Learned estimates of DFT results for possibly hypothetical materials:

[ML-DFT-r2SCAN] FeSnIrW3 in No. 62: ε″ (interband, 1.5 eV) = 36.1
[ML-DFT-r2SCAN] Pd4Ag2Au3 in No. 12: ε″ (interband, 1.5 eV) = 22.1
[ML-DFT-r2SCAN] Ca3AgZn2 in No. 123: ε″ (interband, 1.5 eV) = 4.25
[ML-DFT-r2SCAN] Sc4Ti3 in No. 176: ε″ (interband, 1.5 eV) = 25.9
[ML-DFT-r2SCAN] Sc5B4Al in No. 164: ε″ (interband, 1.5 eV) = 16.3
[ML-DFT-r2SCAN] HfRhTe in No. 216: ε″ (interband, 1.5 eV) = 3.77
[ML-DFT-r2SCAN] La11Al6In12Pd18Rh8 in No. 62: ε″ (interband, 1.5 eV) = 23.6
[ML-DFT-r2SCAN] Ca3Mg8Zn3Pt5 in No. 12: ε″ (interband, 1.5 eV) = 22.0
[ML-DFT-r2SCAN] La4RhIrAu2 in No. 10: ε″ (interband, 1.5 eV) = 31.5
[ML-DFT-r2SCAN] Sr2BiGa in No. 123: ε″ (interband, 1.5 eV) = 13.5
[ML-DFT-r2SCAN] Hf2TiNi3 in Pmmn: ε″ (interband, 1.5 eV) = 25.5
[ML-DFT-r2SCAN] HfPtCu2 in No. 11: ε″ (interband, 1.5 eV) = 19.7
[ML-DFT-r2SCAN] Ba9ZnIn2CuGe3 in No. 1: ε″ (interband, 1.5 eV) = 15.7
[ML-DFT-r2SCAN] V2RuPd6 in No. 12: ε″ (interband, 1.5 eV) = 47.9
[ML-DFT-r2SCAN] LaMgPt2P2 in No. 164: ε″ (interband, 1.5 eV) = 13.4
[ML-DFT-r2SCAN] Mg5In6N in Immm: ε″ (interband, 1.5 eV) = 33.5
[ML-DFT-r2SCAN] NbZnAl6 in No. 123: ε″ (interband, 1.5 eV) = 40.7
[ML-DFT-r2SCAN] Mn2YPd9 in No. 166: ε″ (interband, 1.5 eV) = 26.6
[ML-DFT-r2SCAN] Cu2Ni9Al in No. 123: ε″ (interband, 1.5 eV) = 27.2
[ML-DFT-r2SCAN] Ti7V6Bi2Sb in No. 200: ε″ (interband, 1.5 eV) = 32.0
[ML-DFT-r2SCAN] La2AgCr4Zn3 in P-4m2: ε″ (interband, 1.5 eV) = 25.0
[ML-DFT-r2SCAN] BaIrAu2Ni in No. 123: ε″ (interband, 1.5 eV) = 19.0
[ML-DFT-r2SCAN] Pd4Sb in Imma: ε″ (interband, 1.5 eV) = 24.9
[ML-DFT-r2SCAN] Zr2PdIr2 in No. 71: ε″ (interband, 1.5 eV) = 24.0
[ML-DFT-r2SCAN] CaNi4Bi2 in No. 166: ε″ (interband, 1.5 eV) = 17.5
[ML-DFT-r2SCAN] LuFe2Ge2 in No. 139: ε″ (interband, 1.5 eV) = 20.9
[ML-DFT-r2SCAN] Nb2VN3 in No. 187: ε″ (interband, 1.5 eV) = 18.2
[ML-DFT-r2SCAN] CaFe2ZnGe2 in No. 164: ε″ (interband, 1.5 eV) = 21.7
[ML-DFT-r2SCAN] Cs3Lu7Ni2Te24 in P4/mmm: ε″ (interband, 1.5 eV) = 8.6
[ML-DFT-r2SCAN] HfYAs in P4/nmm: ε″ (interband, 1.5 eV) = 16.3
[ML-DFT-r2SCAN] ZrCo2SiB in No. 107: ε″ (interband, 1.5 eV) = 22.5
[ML-DFT-r2SCAN] La2CuZn3In4 in No. 115: ε″ (interband, 1.5 eV) = 25.1